amorphous Te52Pb32La16 oxide by ML-r2SCAN+rVV10 (remark: a learned potential made the glass) => density 6.43 g/cm³
amorphous zirconium germanium titanium oxide (Zr₀.₄₁Ge₀.₃₉Ti₀.₂O₂) by ML-r2SCAN+rVV10 (remark: a learned potential made the glass) => density 4.64 g/cm³